Machine-learning estimates (not first-principles results):

ML-r²SCAN run on Th2Ga5Ge (Cmcm) finished: ε″ (interband, 0.75 eV) = 62
ML-r2SCAN+rVV10 run on TlIrBr6 (C2/m) finished: energy separation between the two highest valence bands = 0.097 eV
ML-HSE run on cotunnite-type Cl2Eu finished: birefringence magnitude = 0.014
ML-r2SCAN+rVV10 run on NOTi4 (I4_1md, no. 109) finished: optical dielectric constant (imaginary part, 633 nm) = 20.0
ML-r²SCAN run on Ac3Al2La3O12 (Cmc2_1, no. 36), at 300 kelvin finished: lattice thermal conductivity = 2.16 W m-1 K-1
ML-r²SCAN run on Al2NiY2 (Immm, no. 71) finished: spin polarization ratio at the Fermi level = 14 %
ML-r2SCAN+U shifted to the HSE06 gap run on Ba6Fe5MnO27Si7Zn (R3m, no. 160) finished: optical anisotropy Δn (589 nm) = 0.0186
ML-r²SCAN run on MgZr2HgBi4Ru4 (P1) finished: elastic stiffness C33 = 161 GPa
ML-r²SCAN run on K5Pt2H2S4O12ICl4 (Cm) finished: gap to the next-higher conduction band = 0.35 eV
ML-r2SCAN+U run on Co2MnO10Sc3 (Fmm2, no. 42), at 300 kelvin finished: median phonon lifetime (heat-carrying modes) = 5.0 ps
ML-r²SCAN run on CrGaV4 (C2/m, no. 12) finished: resistivity–mean free path product (ρλ) = 22.0 ×10⁻¹⁶ Ω m²
ML-r2SCAN shifted to the HSE06 gap run on Cu2H3KO10Se2 (C2/m, no. 12) finished: index of refraction n for 589 nm light = 1.74